Pm-3m BaZrO₃ (100) covered by P-4m2 Ga₂AsP (001) [zincblende (100)], lattice match 2 / ML-r2SCAN+rVV10 with HSE06 band edges / valence offset (film less substrate) 2.33 eV
Hf-Os-Au compound Hf₄Os₃Au (Im-3m), (100) facet / ML-r2SCAN+rVV10 / work function 4.01 eV
Pa-3 SrN₂O₆ (110) covered by Immm Rb₂PtS₂ (001) / ML-r2SCAN+rVV10 with HSE06 band edges / valence offset (film less substrate) 4.84 eV
In₀.₇₅Al₀.₁₈₇₅Ga₀.₀₆₂₅As/Al₀.₃₁₂₅Ga₀.₆₈₇₅As₀.₆₂₅Sb₀.₃₇₅ heterostructure on a (001) In₀.₆₈₇₅Ga₀.₃₁₂₅As substrate / ML-HSE06+SOC (remark: this method failed a lab check) / hole barrier from the first layer into the second -0.33 eV
gallium oxide Ga₂O₃ (C2/m), Fe_Ga center / ML-HSE (remark: further charges may be stable) / transition level above valence band (0/-1) 3.65 eV
ruthenium zinc silicide Ru₅ZnSi₄ (P-43m) / ML-r²SCAN / plasma frequency 5.97 eV
amorphous 49.2Al₂O₃–26.2SiO₂–20ZrO₂–4.6Li₂O (mol%) / ML-r²SCAN (remark: a learned potential made the glass) / static dielectric constant 9.1
bilayer ZrHgTe / ML-r2SCAN+rVV10 (remark: this method failed a lab check) / work of separation 0.417 J/m²